a-SiBON (29.9 at.% Si, 6.6 at.% B, 51.5 at.% O and 12.1 at.% N) was studied in ML-r2SCAN+rVV10 (remark: a learned potential made the glass), where its formation energy per atom equals -2.47 eV atom⁻¹.

Within ML-r2SCAN+rVV10, amorphous Al44Si40Fe16 oxide (remark: a learned potential made the glass) is found to have a formation energy per atom of -2.94 eV atom⁻¹.

Within ML-r2SCAN+rVV10, a-HfSiON (19.2 at.% Hf, 16.3 at.% Si, 51.6 at.% O and 12.9 at.% N) (remark: a learned potential made the glass) is found to have a formation energy per atom of -2.92 eV atom⁻¹.

Within ML-r²SCAN, amorphous Fe40B47Nb13 (remark: a learned potential made the glass) is found to have a formation energy per atom of -0.11 eV atom⁻¹.

a-As-S-Te (37 at.% S and 21 at.% Te, balance As) was studied in ML-r2SCAN+rVV10 (remark: a learned potential made the glass), where its formation energy per atom equals 0.01 eV atom⁻¹.

Within ML-r2SCAN+rVV10, amorphous aluminum hafnium barium oxide (Al0.8Hf0.15Ba0.05O1.55) (remark: a learned potential made the glass) is found to have a formation energy per atom of -3.32 eV atom⁻¹.

Within ML-r2SCAN+rVV10, a-Ge-B-O (21 at.% B and 7 at.% O, balance Ge, mass density 2.383 g cm⁻³) (remark: a learned potential made the glass) is found to have a formation energy per atom of 0.17 eV atom⁻¹.

Within ML-r2SCAN+rVV10, amorphous boron germanium silicon oxide (Ge/(B+Ge+Si) = 0.2, Si/(B+Ge+Si) = 0.14) (remark: a learned potential made the glass) is found to have a formation energy per atom of -2.41 eV atom⁻¹.